All results below come from a machine-learned surrogate that estimates what the named method would give; none is a calculation or measurement. Some random noise has been added.

The interfacial segregation energy for Se at a site normally held by Si at the buried interface of ZrC (rock salt)-covered Si (111) (remark: an idealized interface), according to ML-r²SCAN, is -2.4 eV.
According to ML-r²SCAN, the interface segregation energy (referenced to the dopant inside the semiconductor, negative if the best interface site attracts it) for an interstitial Au atom at the junction of Zr2Ag and Si (100) (remark: an idealized interface) equals about -3.98 eV.
[ML-r²SCAN] The interfacial segregation energy for one Co atom in an interstitial position where Au meets Si (110) (remark: an idealized interface) is -0.9 eV.
Property: interface segregation energy (referenced to the dopant inside the semiconductor, negative if the best interface site attracts it); system: interstitial C at the junction of Ga and Si (110) (remark: an idealized interface); ML-r²SCAN value: -2.4 eV.
With ML-r²SCAN, the dopant segregation energy for an interface between W and Ge (111) containing substitutional Be (remark: an idealized interface) is -0.8 eV.
With ML-r²SCAN, the segregation energy (minimum dopant energy over interface sites minus its energy within the semiconductor) for the Mn interstitial at the V3Ge/SiGe (100) interface (remark: an idealized interface) is -3.1 eV.
